Machine-learning estimates, not calculations

estimated HSE06 run on monoclinic HfO2, one Ni atom in an interstitial position directly beside one Nb atom in place of a host Hf atom (remark: shallow levels aren't counted) finished: thermodynamic +1/0 level above the valence band = 3.69 eV